WNiDyRbO₆ (P2₁) by ML-r²SCAN+U and HSE06 -> largest longitudinal piezoelectric stress constant 0.61 C/m²
lithium silver sulfide LiAgS (Pmn2₁) by ML-r2SCAN -> hole eff. mass (c direction) 0.81 m_0
orthorhombic BaPdS₂(010) covered by orthorhombic Sr₂PdO₃(001) by ML-r²SCAN+rVV10 -> shortest film–substrate distance 2.74 angstrom
Tl-Zn-Cd-Pd compound Tl₄Zn₂Cd₃Pd₂ (I4/mmm) by ML-r²SCAN+rVV10 -> unscreened free-electron (Drude) plasma energy 5.87 eV
Ca5Al5In (P-6m2) by ML-r2SCAN -> bulk modulus 42 GPa
Ag₂V₄ZrBaO₁₄ (P1), 300 K by ML-r2SCAN -> median phonon mean free path for heat conduction 3.04 nm
Cu₂La₂K₆Si₂O₁₃ (P4₁2₁2), 300 K by ML-r2SCAN -> lattice heat diffusivity 0.56 mm²/s
PbMg8Si7F48 (P63/mmc) by ML-r2SCAN -> electronic part of the polarisability (α_el) 36.1 Å³ per formula unit
lanthanum yttrium indium fluoride LaY₃In₄F₂₄ (R3̄m) by ML-r²SCAN+U -> hole effective mass m_h* in the (001) plane 8.6 m_0
Mg3Ni3ZrSe8 (R-3m) by ML-r²SCAN+U -> average phonon wavenumber 156 cm⁻¹
Mg2SnO4 (Imma) by ML-r²SCAN shifted to the HSE06 gap -> optical birefringence at 589 nm 0.036
hexagonal K₃P(101̄0)/cubic ZrO₂(110) interface by ML-r²SCAN+rVV10 with HSE06 band edges -> ΔE_c (K₃P relative to ZrO₂) -1.11 eV
niobium cobalt arsenide NbCo₇As₂ (I4/mmm) by ML-r2SCAN -> absorptive part ε_2 of the complex permittivity for 633 nm light 29.8
In-Ga-Ag compound In₄GaAg₄ (P2/m) by ML-r2SCAN -> imaginary part of the dielectric constant due to interband transitions at 0.5 eV 128
Ti-Nb-Al-Zn compound Ti₅Nb₅Al₄Zn₂ (P1) by ML-r2SCAN -> sound velocity v_T (shear mode) 3.20 km s⁻¹
thallium hafnium nitride TlHf₂N₃ (P2₁/m) by ML-r²SCAN shifted to the HSE06 gap -> direct optical absorption onset E_onset at 10 μm⁻¹ 3.08 eV